Q: What does ML-r²SCAN give for the (10$\bar{1}$4) face of rhombohedral VNiBa$_2$O$_6$ (space group R$\bar{3}$m)?
A: The surface energy σ is 0.76 J/m^2.

Q: What does ML-r²SCAN+rVV10 give for the (010) surface of KBiAs2S7 (space group P21/c)?
A: The surface energy σ is 0.28 J/m^2.